# Estimates from a network trained on simulations

## monoclinic Ba₄YPd₃O₁₂ [C2, #5]
ML-r²SCAN results
predicted band-gap energy: 0.0 eV

## orthorhombic Cr₆Fe₅Ni₄₀Os₃ [Imm2, #44]
ML-r²SCAN results
predicted band-gap energy: 0.0 eV